Predictions of a model fitted to DFT for real and hypothetical materials (not first-principles results).

| Crystal | Functional | Remark | Result |
|---|---|---|---|
| InAs/In0.75Al0.25As0.75Sb0.25 on a (001) InAs substrate | ML-HSE06 + spin-orbit coupling | this method failed a lab check | ΔEc (In0.75Al0.25As0.75Sb0.25 relative to InAs) 0.38 eV |
| In0.8125Ga0.1875As0.375P0.625/In0.875Ga0.125P on In0.1875Ga0.8125As(001) | ML-HSE06 + spin-orbit coupling | this method failed a lab check | ΔEc (In0.875Ga0.125P relative to In0.8125Ga0.1875As0.375P0.625) 0.15 eV |
| InGaN (In content 12.5%)/MgZnO (Mg content 37.5%) on a (0001) AlN substrate | ML-HSE06 + spin-orbit coupling | this method failed a lab check | ΔEc (Mg0.375Zn0.625O relative to In0.125Ga0.875N) 0.52 eV |
| InAsP (P content 93.75%)/InAlAs (In content 25%) on a (001) ZnSe substrate | ML-HSE06 + spin-orbit coupling | this method failed a lab check | ΔEc (In0.25Al0.75As relative to InAs0.0625P0.9375) 0.40 eV |
| Al0.875Ga0.125P0.6875Sb0.3125/Ge on Zn0.9375Cd0.0625S(001) | ML-HSE06 + spin-orbit coupling | this method failed a lab check | ΔEc (Ge relative to Al0.875Ga0.125P0.6875Sb0.3125) 0.36 eV |
| In0.125Ga0.875As0.6875P0.3125/CdMgS (Cd content 81.25%) on a (001) InP substrate | ML-HSE06 + spin-orbit coupling | this method failed a lab check | ΔEc (Cd0.8125Mg0.1875S relative to In0.125Ga0.875As0.6875P0.3125) -0.04 eV |
| In0.3125Ga0.6875As/In0.3125Al0.6875P on GaAs(110) | ML-HSE06 + spin-orbit coupling | this method failed a lab check | ΔEc (In0.3125Al0.6875P relative to In0.3125Ga0.6875As) 0.30 eV |
| In0.75Ga0.25As0.8125Sb0.1875/InAs0.625P0.375 on InP(001) | ML-HSE06 + spin-orbit coupling | this method failed a lab check | ΔEc (InAs0.625P0.375 relative to In0.75Ga0.25As0.8125Sb0.1875) 0.08 eV |
| In0.75Al0.25As0.3125P0.125Sb0.5625/HgCdTe (Hg content 37.5%) on a (001) CdTe substrate | ML-HSE06 + spin-orbit coupling | this method failed a lab check | ΔEc (Hg0.375Cd0.625Te relative to In0.75Al0.25As0.3125P0.125Sb0.5625) 0.08 eV |
| GaAs/AlGaAs (Al content 6.25%) on a (001) In0.125Al0.875As substrate | ML-HSE06 + spin-orbit coupling | this method failed a lab check | ΔEc (Al0.0625Ga0.9375As relative to GaAs) 0.03 eV |
| InP/In0.9375Ga0.0625As0.25P0.75 on GaAs(001) | ML-HSE06 + spin-orbit coupling | this method failed a lab check | ΔEc (In0.9375Ga0.0625As0.25P0.75 relative to InP) -0.10 eV |
| ZnS0.625Se0.125Te0.25/GaAs0.4375Sb0.5625 on Ge(110) | ML-HSE06 + spin-orbit coupling | this method failed a lab check | ΔEc (GaAs0.4375Sb0.5625 relative to ZnS0.625Se0.125Te0.25) -0.10 eV |